Values estimated by a neural network for materials that may not exist (not simulated directly)

compound	space group	functional	remark	result
Na2BiScS4	P2/m	ML-HSE06 hybrid DFT	-	ε∞ 6.33
non-crystalline ZnO-GeO2-WO3 (molar ratio 58:24:18)	-	ML-r2SCAN meta-GGA	a learned potential made the glass	low-frequency dielectric constant 11.4
(201) tetragonal InRh2U2 surface	P4/mbm	ML-r2SCAN meta-GGA	-	vacuum work function 3.42 eV
non-crystalline MgO-Lu2O3-TiO2 (molar ratio 81.1:14.3:4.6)	-	ML-r2SCAN meta-GGA	a learned potential made the glass	low-frequency dielectric constant 12.5